Surrogate-model predictions for real and hypothetical materials

hexagonal close-packed Lu(0001) deposited on zircon GdVO4(110) was studied in ML-r²SCAN+rVV10 (remark: this method failed a lab check), where its work of separation equals 2.76 J m⁻².